ML-r²SCAN+rVV10 gives ScAl₃(110) on top of Ga₂Te₅(121) a shortest nearest-neighbour distance across the interface of 2.57 Å.
ML-r²SCAN gives intermetallic La₂Au₂SnAl (P3m1) a total DOS at the Fermi energy calculated with SOC of 0.602 per eV per atom.